Estimates for ideal, clean interfaces

1. CuGaO$_2$ (01$\bar{1}$2) on Sb$_2$Te$_2$Se (0001): ML-estimated r2SCAN+rVV10 work of separation per unit area 0.4 J m⁻²
2. Cu$_3$Ge (100) on ThGe (100): ML-estimated r2SCAN+rVV10 work of separation per unit area 2.11 J m⁻²
3. Hf$_2$S (10$\bar{1}$2) on NiSi$_2$ (111): ML-estimated r2SCAN+rVV10 work of separation per unit area 3.29 J m⁻²
4. MoC (10$\bar{1}$0) on LuNiSb (100): ML-estimated r2SCAN+rVV10 (remark: this method failed a lab check: work of separation) work of separation per unit area 3.46 J m⁻²
5. NiSi$_2$ (110) on Mg (0001): ML-estimated r2SCAN+rVV10 work of separation per unit area 1.67 J m⁻²
6. ScSe (100) on Ru$_2$Si (001): ML-estimated r2SCAN+rVV10 work of separation per unit area 2.56 J m⁻²
7. rutile-structured ZnF$_2$ (110) covered by Al (001): ML-estimated r2SCAN+rVV10 (remark: this method failed a lab check: a work of adhesion's change between two substrates) interface separation energy 0.64 J m⁻²
8. Ti$_3$SiC$_2$ (0001) on ferroelectric orthorhombic ZrO$_2$ (110): ML-estimated r2SCAN+rVV10 (remark: this method failed a lab check: work of separation) work of separation per unit area 2.83 J m⁻²
9. P4/mcc NbTe4(111) on P-3m1 Hf2N2S(0001): ML-estimated r2SCAN+rVV10 (remark: this method failed a lab check: work of separation) work of separation per unit area 0.49 J m⁻²
10. ZrNi$_3$ (10$\bar{1}$0) on LuPd (100): ML-estimated r2SCAN+rVV10 work of separation per unit area 4.02 J m⁻²
11. R-3m RbLaO2(0001) on P42/mnm NiF2(110): ML-estimated r2SCAN+rVV10 work of separation per unit area 0.32 J m⁻²
12. WC (10$\bar{1}$0) on MgBe$_2$N$_2$ (0001): ML-estimated r2SCAN+rVV10 (remark: this method failed a lab check: work of separation) work of separation per unit area 0.76 J m⁻²
13. P6/mmm YB2(10-11) on P63/mmc Zr(10-10): ML-estimated r2SCAN+rVV10 work of separation per unit area 3.22 J m⁻²
14. YbSi$_2$ (10$\bar{1}$1) on Na$_2$PtO$_2$ (001): ML-estimated r2SCAN+rVV10 (remark: this method failed a lab check: work of separation) work of separation per unit area 0.71 J m⁻²
15. β-W (110) on Ta$_6$S (10$\bar{1}$): ML-estimated r2SCAN+rVV10 work of separation per unit area 5.79 J m⁻²
16. Pm-3n Nb3Te(111) on Fm-3m ZrO2(111): ML-estimated r2SCAN+rVV10 (remark: this method failed a lab check: work of separation) work of separation per unit area 1.87 J m⁻²
17. Ni$_3$P (100) on NaI (100): ML-estimated r2SCAN+rVV10 (remark: this method failed a lab check: work of separation) work of separation per unit area 0.88 J m⁻²
18. Mo (111) on InS (010): ML-estimated r2SCAN+rVV10 (remark: this method failed a lab check: work of separation) work of separation per unit area 2.96 J m⁻²
19. MgH$_2$ (110) on cubic ZrO$_2$ (111): ML-estimated r2SCAN+rVV10 work of separation per unit area 1.03 J m⁻²
20. Gd$_2$BiO$_2$ (101) on Pd$_{20}$Te$_7$ (11$\bar{2}$0): ML-estimated r2SCAN+rVV10 work of separation per unit area 1.51 J m⁻²
21. monazite-structured LaPO$_4$ (001) covered by Tl (0001): ML-estimated r2SCAN+rVV10 (remark: this method failed a lab check: a work of adhesion's change between two substrates) interface separation energy 0.45 J m⁻²
22. Pd(001) on NbSi2(0001) (C40 structure): ML-estimated r2SCAN+rVV10 (remark: this method has passed no lab check, and failed one on pairs that react) interface separation energy 4.45 J m⁻²
23. ThRh$_3$ (110) on Mg$_2$Sn (111): ML-estimated r2SCAN+rVV10 (remark: this method failed a lab check: work of separation) work of separation per unit area 2.97 J m⁻²
24. Pm-3m TaIr3(110) on Fm-3m Mg2Si(111): ML-estimated r2SCAN+rVV10 (remark: this method failed a lab check: work of separation) work of separation per unit area 3.96 J m⁻²
25. Fd-3m LuIr2(111) on P-3m1 SrMg2N2(0001): ML-estimated r2SCAN+rVV10 (remark: this method failed a lab check: work of separation) work of separation per unit area 1.96 J m⁻²
26. delafossite-structured PdCoO$_2$ (01$\bar{1}$2) covered by Au (001): ML-estimated r2SCAN+rVV10 (remark: this method has passed no lab check, and failed one on pairs that react) interface separation energy 1.56 J m⁻²
27. YPt$_3$ (100) on Ba$_2$ZrO$_4$ (001): ML-estimated r2SCAN+rVV10 (remark: this method failed a lab check: work of separation) work of separation per unit area 1.95 J m⁻²
28. LaRh$_2$ (100) on Hf$_5$Te$_4$ (110): ML-estimated r2SCAN+rVV10 work of separation per unit area 2.27 J m⁻²
29. NiSb (10$\bar{1}$1) on KAuO$_2$ (010): ML-estimated r2SCAN+rVV10 (remark: this method failed a lab check: work of separation) work of separation per unit area 0.64 J m⁻²
30. TbHg (110) on NbRuSb (100): ML-estimated r2SCAN+rVV10 (remark: this method failed a lab check: work of separation) work of separation per unit area 2.49 J m⁻²
31. Ir (111) on LaPd$_3$ (100): ML-estimated r2SCAN+rVV10 work of separation per unit area 3.6 J m⁻²
32. I4/mmm Pr2O2Te(101) on C2/m In2Ge2O7(110): ML-estimated r2SCAN+rVV10 work of separation per unit area 1.17 J m⁻²